Machine-learning estimates, not calculations

Calculations on interstitial Li paired with a W atom occupying a Hf lattice site in monoclinic hafnium oxide with surrogate HSE06 yield a binding energy (positive if they attract) (W_Hf(+2) + Li_i(+1) → W_Hf–Li_i(+3)) of -0.2 eV.